Surrogate-model predictions

Task: estimate the ML-r²SCAN+rVV10 result for rhombohedral NdAlO3(11-20) covered by tetragonal Ti5Te4(100) (remark: this method failed a lab check: work of separation).
Answer: work of separation 0.69 J/m²

Q: What does ML-r²SCAN+rVV10 give for monoclinic CoGe(110) covered by fcc Al(111)?
A: The work of separation is 3.37 J/m².

Q: What does ML-r²SCAN+rVV10 give for R-3m AgInO2(01-12) on I41/a ZrGeO4(112)?
A: The work of separation is 1.46 J/m².

Q: What does ML-r²SCAN+rVV10 give for cubic LaMg2(110) covered by cubic Mo3Ge(110)?
A: The work of separation is 3.08 J/m².

Task: estimate the ML-r²SCAN+rVV10 result for perovskite KMgH3(110) covered by hexagonal ZrNi3(10-10) (remark: this method failed a lab check: work of separation).
Answer: work of separation 1.88 J/m²

Q: What does ML-r²SCAN+rVV10 give for Fd-3m TiW(110) [bcc (110)] on I4/mmm Nd2O2Te(103) (remark: this method failed a lab check: work of separation)?
A: The work of separation is 1.78 J/m².

Q: What does ML-r²SCAN+rVV10 give for R32 Ni3S2(10-11) on Fm-3m MnO(100) (remark: this method failed a lab check: work of separation)?
A: The work of separation is 0.91 J/m².

Q: What does ML-r²SCAN+rVV10 give for Fm-3m Ir(111) on P-3m1 CaO2H2(0001) (remark: this method failed a lab check: work of separation)?
A: The work of separation is 0.56 J/m².

Q: What does ML-r²SCAN+rVV10 give for olivine-type BeAl2O4(100) covered by rhombohedral SmSI(0001)?
A: The work of separation is 0.36 J/m².

Task: estimate the ML-r²SCAN+rVV10 result for tetragonal V8N(100) covered by rock-salt GdSb(100).
Answer: work of separation 2.89 J/m²

Task: estimate the ML-r²SCAN+rVV10 result for rock-salt NdTe(100) covered by cubic YMg(111).
Answer: work of separation 1.29 J/m²

Q: What does ML-r²SCAN+rVV10 give for P212121 KAs(001) on I4/mmm SnF4(001)?
A: The work of separation is 0.89 J/m².

Task: estimate the ML-r²SCAN+rVV10 result for Mo2N(100) with a Pt(001) overlayer (remark: this method has passed no lab check, and failed one on pairs that react).
Answer: work of separation 4.28 J/m²

Q: What does ML-r²SCAN+rVV10 give for cubic C(100) covered by cubic SrMnO3(100)?
A: The work of separation is 4.62 J/m².

Q: What does ML-r²SCAN+rVV10 give for cubic LaSb(100) covered by cubic NbO(100)?
A: The work of separation is 1.62 J/m².

Task: estimate the ML-r²SCAN+rVV10 result for cubic LaZn(100) covered by tetragonal FePt(100).
Answer: work of separation 3.67 J/m²

Q: What does ML-r²SCAN+rVV10 give for tetragonal Mn2Au(103) covered by cubic VN(100)?
A: The work of separation is 2.29 J/m².

Task: estimate the ML-r²SCAN+rVV10 result for fcc Al(110) covered by monoclinic Pd5B2(100).
Answer: work of separation 3.88 J/m²

Q: What does ML-r²SCAN+rVV10 give for tetragonal ZrS(001) covered by cubic V3Si(100)?
A: The work of separation is 1.9 J/m².

Task: estimate the ML-r²SCAN+rVV10 result for tetragonal Hf3Si2(100) covered by rhombohedral HgIn(01-12).
Answer: work of separation 2.26 J/m²

Task: estimate the ML-r²SCAN+rVV10 result for Pnma SrRuO3(010) on Fm-3m ScSb(100).
Answer: work of separation 3.18 J/m²

Task: estimate the ML-r²SCAN+rVV10 result for rhombohedral GaF3(01-12) covered by hexagonal LaCu2(10-10) (remark: this method failed a lab check: work of separation).
Answer: work of separation 2.18 J/m²

Q: What does ML-r²SCAN+rVV10 give for C49-type TiSi2(001) with an Ir(001) overlayer (remark: this method has passed no lab check, and failed one on pairs that react)?
A: The work of separation is 5.28 J/m².

Q: What does ML-r²SCAN+rVV10 give for rhombohedral CdCl2(0001) covered by hexagonal GaN(10-10)?
A: The work of separation is 0.31 J/m².